## W (Im-3m), dilute Sn solute
ML-DFT (r2SCAN) results
heat of solution from its element: 1.84 eV

## elemental tin (Fm3̄m), dilute Ga impurity
ML-DFT (r2SCAN) results
heat of solution from its element: 0.36 eV